# Learned estimates of DFT results for known or invented materials

Crystal; Space group; Case; Theory; Remark; Result
orthorhombic BaBi4PbS9; P212121; -; ML-DFT (r2SCAN); -; static permittivity 53.3
rhombohedral Y3S2; R-3m; -; ML-DFT (r2SCAN); -; bulk modulus 75 GPa
monoclinic Li2GeO3; C2/c; (101) slab; ML-DFT (r2SCAN); -; surface energy 0.86 J/m²
orthorhombic InAsS3; Pnma; Au at the In position (Au_In); ML-hybrid DFT (HSE06); further charges may be stable; transition level above valence band (+1/0) 0.41 eV
tetragonal GeCu2Sn2; P4/nmm; (001) slab; ML-DFT (r2SCAN); -; work function 4.44 eV
monoclinic FrCsTlSbBr6; P21/c; -; ML-r²SCAN+rVV10; -; hole mass 0.36 m_e
orthorhombic B8V7O28(AsO4); Cmm2; -; ML-r²SCANh; -; predicted band gap 3.32 eV
rhombohedral Sr3V2O8(0001) grown on tetragonal CdZnTe2(112) [zincblende (110)]; -; -; ML-r²SCAN+rVV10 with HSE06 band edges; -; valence offset (film less substrate) -1.95 eV
amorphous Fe55Co29Ca16; -; -; ML-DFT (r2SCAN); a learned potential made the glass; density 6.14 g/cm³
Ni(001)/SrF2(111) (fluorite type); -; -; ML-r²SCAN+rVV10 with HSE06 band edges; -; electron barrier 3.34 eV
HfO2 with a crystalline Ca3W overlayer, with 7 interfacial O atoms per nm²; -; -; ML-DFT (r2SCAN); a learned potential made the glass; unrelaxed work of separation 2.98 J/m²
Al0.0625In0.9375As/Al0.5Ga0.5As0.1875Sb0.8125 interface, (001) orientation, at the in-plane lattice constant of GaSb; -; -; ML-HSE06 + SOC; this method failed a lab check; electron barrier from the first layer into the second 1.11 eV
monoclinic MgGa2C2; P21/m; -; ML-DFT (r2SCAN); -; shear modulus 74 GPa
HfO2 with an In3Cu overlayer, with 4.5 interfacial O atoms per nm²; -; -; ML-DFT (r2SCAN); a learned potential made the glass; unrelaxed work of separation 2.44 J/m²
Sn0.8Lu0.2O1.9/GaN; -; -; ML-r²SCAN with hybrid band edges; "a learned potential made the glass; this method failed a lab check"; electron barrier -0.90 eV
orthorhombic KMgCl3; -; temperature: 300; ML-DFT (r2SCAN); -; mean lattice thermal conductivity with one isotope of each element at 300 K by the Boltzmann equation in r2SCAN 1.29 W/(m K)